## Fm-3m YB12(110) on F-43m AlSb(110)
ML-r2SCAN+rVV10 with HSE06 band edges results
remark: this method failed a lab check
n-type SBH: 0.95 eV

## orthorhombic LaRh (001)/tetragonal Sr₃Ti₂O₇ (001)
ML-r2SCAN+rVV10 with HSE06 band edges results
remark: this method failed a lab check
n-type SBH: 0.11 eV

## P63/mmc AuSn(10-10) on P2/c MgWO4(010)
ML-r2SCAN+rVV10 with HSE06 band edges results
remark: this method failed a lab check
n-type SBH: 0.87 eV

## β-Mo₂N (001)/β-CdUO₄ (010)
ML-r2SCAN+rVV10 with HSE06 band edges results
remark: this method failed a lab check
n-type SBH: 0.68 eV

## hexagonal Cr₂AlC (0001)/half-Heusler YPtSb (110)
ML-r2SCAN+rVV10 with HSE06 band edges results
remark: this method failed a lab check
n-type SBH: 0.66 eV

## P-62m TaN(11-20) on Fd-3m ZnGa2O4(100)
ML-r2SCAN+rVV10 with HSE06 band edges results
remark: this method failed a lab check
n-type SBH: 0.95 eV

## B₂₇-TiB (001)/SiO₂ (001) (I-42d)
ML-r2SCAN+rVV10 with HSE06 band edges results
remark: this method failed a lab check
n-type SBH: 2.80 eV

## tetragonal TaP (001)/orthorhombic BaPdS₂ (010)
ML-r2SCAN+rVV10 with HSE06 band edges results
remark: this method failed a lab check
n-type SBH: 0.03 eV

## Fd-3m LuIr2(110) on Pnma SrHfO3(010)
ML-r2SCAN+rVV10 with HSE06 band edges results
remark: this method failed a lab check
n-type SBH: 1.99 eV

## rock-salt ThP (100)/orthorhombic As₂O₅ (110)
ML-r2SCAN+rVV10 with HSE06 band edges results
remark: this method failed a lab check
n-type SBH: 0.05 eV

## hexagonal C (0001)/trigonal CaZn₂P₂ (0001)
ML-r2SCAN+rVV10 with HSE06 band edges results
remark: this method failed a lab check
n-type SBH: 1.25 eV

## cubic LaRu₂ (111)/rhombohedral InGaZnO₄ (11-20)
ML-r2SCAN+rVV10 with HSE06 band edges results
remark: this method failed a lab check
n-type SBH: -0.04 eV

## orthorhombic W₂C (101)/monoclinic HfSe₃ (10-1), coincidence cell 2
ML-r2SCAN+rVV10 with HSE06 band edges results
remark: this method failed a lab check
n-type SBH: 0.55 eV

## NaCl-type NdS (100)/orthorhombic Sr₂PdO₃ (101)
ML-r2SCAN+rVV10 with HSE06 band edges results
remark: this method failed a lab check; 4f levels left out
n-type SBH: 0.30 eV

## cubic SrTl (110)/tetragonal AgGaS₂ (101)
ML-r2SCAN+rVV10 with HSE06 band edges results
remark: this method failed a lab check
n-type SBH: 0.56 eV

## hexagonal Hf (0001)/α-CdP₂ (100)
ML-r2SCAN+rVV10 with HSE06 band edges results
remark: this method failed a lab check
n-type SBH: 0.93 eV

## tetragonal MoSi₂ (001)/orthorhombic InGaN₂ (010) [wurtzite (10-10)]
ML-r2SCAN+rVV10 with HSE06 band edges results
remark: this method failed a lab check
n-type SBH: -0.22 eV

## Im-3m Nb(110) on P4/nmm ThOSe(001)
ML-r2SCAN+rVV10 with HSE06 band edges results
remark: this method failed a lab check
n-type SBH: -0.30 eV

## cubic TaIr₃ (100)/tetragonal Zr₃GeO₈ (103)
ML-r2SCAN+rVV10 with HSE06 band edges results
remark: this method failed a lab check
n-type SBH: 1.93 eV

## Im-3m W(100) on R-3m NaTmS2(10-14)
ML-r2SCAN+rVV10 with HSE06 band edges results
remark: this method failed a lab check; 4f levels left out
n-type SBH: 0.45 eV

## hexagonal Ta₂GaC (0001)/tetragonal ZnF₂ (100)
ML-r2SCAN+rVV10 with HSE06 band edges results
remark: this method failed a lab check
n-type SBH: 1.23 eV

## Mn5Si3-type Y₅Si₃ (0001)/X₁-La₂SiO₅ (010)
ML-r2SCAN+rVV10 with HSE06 band edges results
remark: this method failed a lab check
n-type SBH: 1.48 eV

## L12 Ni₃Si (111)/trigonal AgScSe₂ (10-10)
ML-r2SCAN+rVV10 with HSE06 band edges results
remark: this method failed a lab check
n-type SBH: 0.63 eV

## Fm-3m Au(110) on P-3m1 Hf2N2S(0001)
ML-r2SCAN+rVV10 with HSE06 band edges results
remark: this method failed a lab check
n-type SBH: 0.25 eV

## rhombohedral Bi₄Se₃ (0001)/cubic AlP (110)
ML-r2SCAN+rVV10 with HSE06 band edges results
remark: this method failed a lab check
n-type SBH: 0.85 eV

## C15 MgCu₂ (100)/orthorhombic Ag₂O₃ (010)
ML-r2SCAN+rVV10 with HSE06 band edges results
remark: this method failed a lab check
n-type SBH: 0.23 eV

## Pm-3m RuAl(100) on P42/mnm ZnSb2O6(100)
ML-r2SCAN+rVV10 with HSE06 band edges results
remark: this method failed a lab check
n-type SBH: -0.27 eV

## P213 RhSi(100) on P212121 BaGeO3(001)
ML-r2SCAN+rVV10 with HSE06 band edges results
remark: this method failed a lab check
n-type SBH: 0.99 eV

## cubic Fe (110)/orthorhombic TcP₃ (100)
ML-r2SCAN+rVV10 with HSE06 band edges results
remark: this method failed a lab check
n-type SBH: 0.22 eV

## fcc Pd (100)/orthorhombic antiperovskite Sr₃SiO (010)
ML-r2SCAN+rVV10 with HSE06 band edges results
remark: this method failed a lab check
n-type SBH: 1.00 eV

## P21/m MoTe2(001) on Pm-3m KMgH3(110)
ML-r2SCAN+rVV10 with HSE06 band edges results
remark: this method failed a lab check
n-type SBH: 2.02 eV

## cubic MgAu (100)/trigonal CaZn₂As₂ (10-11)
ML-r2SCAN+rVV10 with HSE06 band edges results
remark: this method failed a lab check
n-type SBH: 0.87 eV